Surrogate-model predictions

With estimated HSE06, we obtain for the Re<sub>Hf</sub>-Mn<sub>i</sub> complex in monoclinic HfO<sub>2</sub> (remark: shallow levels aren't counted) a (6+/5+) thermodynamic transition level above the valence band edge of 1.33 eV. With estimated HSE06, we obtain for the Mo<sub>Ga</sub>-Ga<sub>i</sub> complex in monoclinic Ga<sub>2</sub>O<sub>3</sub> (remark: shallow levels aren't counted) a (5+/4+) thermodynamic transition level above the valence band edge of 1.17 eV. With ML-estimated HSE06, we obtain for the C<sub>Mg</sub>-Zr<sub>Mg</sub> complex in periclase (MgO) (remark: shallow levels aren't counted) a (1+/0) thermodynamic transition level above the valence band edge of 4.67 eV. With ML-HSE06, we obtain for the P<sub>N</sub>-Sc<sub>Al</sub> complex in w-AlN (remark: shallow levels aren't counted) a (2+/1+) thermodynamic transition level above the valence band edge of 0.7 eV. Calculations on Mg on Al's site next to interstitial F in α-Al2O3 [R-3c] with ML-HSE06 (remark: shallow levels aren't counted) yield a (2+/1+) thermodynamic transition level above the valence band edge of 0.11 eV. With ML-HSE06, we obtain for a complex of a Zr substitutional on Ga and a vanadium interstitial defect in ZB GaAs (remark: shallow levels aren't counted) a (2+/1+) thermodynamic transition level above the valence band edge of 0.81 eV. Calculations on the As<sub>O</sub>-Hf<sub>Si</sub> complex in alpha-quartz SiO<sub>2</sub> [P3<sub>2</sub>21] with estimated HSE06 (remark: shallow levels aren't counted) yield a (2+/1+) thermodynamic transition level above the valence band edge of 1.59 eV. Calculations on S on N's site next to Ta on Si's site in β-Si3N4 [P63/m] with ML-HSE06 (remark: shallow levels aren't counted) yield a (2+/1+) thermodynamic transition level above the valence band edge of 2.68 eV. With surrogate HSE06, we obtain for the Si<sub>Sn</sub>-Cl<sub>i</sub> complex in romarchite (SnO) (remark: shallow levels aren't counted) a (1+/1−) thermodynamic transition level above the valence band edge of 0.57 eV. Calculations on Sc on Si's site next to interstitial N in 4H-SiC [P63mc] with ML-HSE06 (remark: shallow levels aren't counted) yield a (1−/2−) thermodynamic transition level above the valence band edge of 2.47 eV. Calculations on the v<sub>Si</sub>-K<sub>i</sub> complex in c-Si with ML-estimated HSE06 (remark: shallow levels aren't counted) yield a (0/1−) thermodynamic transition level above the valence band edge of 0.69 eV. Calculations on B on Hf's site next to Mg on Zr's site in HfZrO4 [Pc] (an ordered alloy) with ML-estimated HSE06 (remark: shallow levels aren't counted) yield a (3−/5−) thermodynamic transition level above the valence band edge of 5.52 eV. Calculations on the Sc<sub>In</sub>-N<sub>i</sub> complex in ZnGaInO<sub>4</sub> [P2/m] (ordered alloy) with ML-estimated HSE06 (remark: shallow levels aren't counted) yield a (1+/0) thermodynamic transition level above the valence band edge of 1.69 eV. Calculations on the C<sub>Zn</sub>-O<sub>Zn</sub> complex in wurtzite ZnO [P6<sub>3</sub>mc] with ML-predicted HSE06 (remark: shallow levels aren't counted) yield a (3+/2+) thermodynamic transition level above the valence band edge of 0.52 eV.